Formula, Space group, System, Theory, Remark, Result
RuAl(110) on SrO-ended SrTiO3(001) (cubic perovskite structure), -, -, ML-r2SCAN+rVV10 with HSE06 band edges, -, ΦBn 0.7 eV
ZnFe, P63/mmc, -, ML-DFT (r2SCAN), -, room-temperature resistivity 16 micro-ohm cm
Cd2NiTeO6, P3m1, -, ML-r2SCAN+U, -, modulus of rigidity (G) 54 GPa
β-AlIn0.25Ga0.75O3/β-Ga2O3 heterostructure on a (010) β-Al0.75In0.25GaO3 substrate, -, -, an ML model of a dielectric-dependent hybrid+SOC, this method failed a lab check, valence band offset (β-AlIn0.25Ga0.75O3 relative to β-Ga2O3) -0.1 eV
VC4O4·4H2O, C2/c, -, ML-r2SCAN+U+rVV10, -, effective mass of a hole (m*h) 13 mₑ
hexagonal TaB2 (0001) on top of tetragonal TeO2 (110), -, -, ML-r2SCAN+rVV10, this method failed a lab check, ideal work of separation 3.8 J m-2
Ga (010) in contact with CaMoO4 (001), -, -, ML-r2SCAN+rVV10 with HSE06 band edges, -, ΦBn 0.5 eV
amorphous P16.2Zr14.4O69.4, -, -, ML-r2SCAN+rVV10, a learned potential made the glass, formation energy per atom -3.0 eV/atom
Cs2Cr3Te6, C2/m, -, ML-DFT (r2SCAN), -, modulus of rigidity (G) 14 GPa
Mg3ZnO4, Pmmm, Al on Mg's site, ML-hybrid DFT (HSE06), further charges may be stable, (+/0) CTL above the VBM 4.9 eV
TiPt, Cmcm, "Pt/Ti site exchange, charge: 0", ML-DFT (r2SCAN), -, energy cost of swapping two nearby atoms 3.1 eV
Sm(SeO3)Br (210) surface, Pnma, from the bulk band edges, ML-DFT (r2SCAN), 4f levels left out, ionization potential 7.3 eV
VH28C13S2N7O8, P-1, -, ML-r2SCAN+rVV10, -, ΔHf -0.5 eV/atom
Ba2Al3, C2/c, -, ML-DFT (r2SCAN), -, predicted E_gap 0.0 eV
N20H12F6O4, P-1, -, ML-r2SCAN+rVV10, -, CBM effective mass 16 mₑ
PtSeO3 (100) surface, P21/m, -, ML-r2SCAN+rVV10, -, ionization potential 5.3 eV
Cr (110) in contact with Ta-terminated Ta2AlC (0001), -, -, ML-r2SCAN+rVV10, this method failed a lab check, ideal work of separation 4.9 J m-2
"cubic Si (110)/trigonal Te (10-10) heterojunction, fit 2", -, -, ML-r2SCAN+rVV10 with HSE06 band edges, -, valence band offset (Si relative to Te) -0.6 eV
Hf, P63/mmc, dilute Ti impurity, ML-DFT (r2SCAN), -, solution energy relative to the elemental solute 0.2 eV
UCo2Ga, P21/m, -, ML-DFT (r2SCAN), -, Drude plasma frequency 2.5 eV
HfSnO4, Cmmm, -, ML-DFT (r2SCAN), without LO-TO splitting, highest optical phonon frequency at Γ 773 1/cm
GaAsP (P content 6.25%)/Al0.6875Ga0.3125As0.4375P0.5625 heterostructure on a (110) Al0.25Ga0.75P substrate, -, -, ML-HSE06+SOC, this method failed a lab check, valence band offset (GaAs0.9375P0.0625 relative to Al0.6875Ga0.3125As0.4375P0.5625) 0.8 eV
KFe(AsO4)F, C2/c, -, ML-hybrid DFT (HSE06), -, predicted E_gap 3.8 eV
Ba4Ge3O10, I4/mmm, substitutional N impurity at the O site (N(O)), ML-hybrid DFT (HSE06), further charges may be stable, (+/0) CTL above the VBM 0.9 eV
Ru2Si contact to 4H-SiC (0001), -, -, ML-DFT (r2SCAN), -, areal energy density of the interface 1.5 J m-2
Y11GaTe8Rh2, P21/c, -, ML-r2SCAN+rVV10, -, bulk modulus B0 63 GPa
Nb4Mg4SnV3, P-43m, -, ML-DFT (r2SCAN), -, bulk modulus B0 100 GPa
Pt2CuAg (01-111) surface, R-3m, -, ML-r2SCAN+rVV10, -, work function Φ 5.1 eV
"VPt contact to Si (110), with interfacial N", -, -, ML-r2SCAN with HSE06 band edges, this method failed a lab check, ΦBn 0.7 eV
I41md NbAs(001) on Pnma BiF3(101), -, -, ML-r2SCAN+rVV10, this method failed a lab check, ideal work of separation 2.4 J m-2
Zr4Ti2O7, Imma, -, ML-DFT (r2SCAN), -, modulus of rigidity (G) 102 GPa
1L-PdS2 supported on Cu (110), -, -, ML-r2SCAN+rVV10, -, work of separation without relaxation 1.3 J m-2